Q: What does ML-r2SCAN+rVV10 with HSE06 band edges give for monolayer MoSSe (S side down) on Al(100) (remark: this method failed a lab check)?
A: The Schottky barrier Φ_n is 0.4 eV.

Q: What does ML-RPBE give for the (116) surface plane of titanium vanadium nitride TiVN2 [I41/amd]?
A: The RPBE adsorption energy of C is 3.4 eV.